ML-r²SCAN+rVV10 gives SrAs₂Se₄ [P2₁/c] a net magnetization of 0.000 μB per atom.